ML-DFT (r2SCAN) gives SrRh2Au in Cmcm a bulk modulus (K) of 101 GPa.
ML-r2SCAN+U gives HgCoVO6 in P1 a bulk modulus (K) of 54 GPa.
ML-r2SCAN+rVV10 predicts that BeZn3I6Cl2 in Cm has a bulk modulus (K) of 13 GPa.
ML-r2SCAN+rVV10 gives BeAl4Sb4S in P1 a bulk modulus (K) of 59 GPa.